Calculated results with some random noise added

1. SiC (P63mc), Ge migration by the interstitial mechanism, 4H, charge +2: approximate r2SCAN migration energy barrier E_m parallel to the (0 0 1) plane 1.81 eV